ML-r²SCAN+rVV10 with HSE06 band edges gives an Al_Ti center in TiSnO3 in P2_1/m (remark: further charges may be stable) a (−1/0) charge transition level above the VBM of 0.63 eV.
ML-r²SCAN+U gives SrLaCuZrO6 in Pma2 a ΔEf of -2.94 eV per atom.
ML-RPBE predicts that the SrAu8Zn4 (100) surface in I4/mmm has a ΔE_O (RPBE) of 0.67 eV.
ML-r2SCAN gives amorphous Al96Zn4 oxide (remark: a learned potential made the glass) a static dielectric constant of 8.7.